Compound  Space group  Theory  Maximum magnetic moment on an individual atom [μ_B]
nickel iodide (NiI2)  P-3m1  ML-optB86b-vdW  1.3